cubic NaPbTi6O8 (#200), (110) facet by ML-PBEsol → work function 3.10 eV